Estimated by a model fitted to DFT

The 1NN complex of one F atom in an interstitial position with a single O vacancy in bixbyite In2O3 (Ia-3) was studied in estimated HSE06, where its binding energy in the neutral charge state equals 3.04 eV.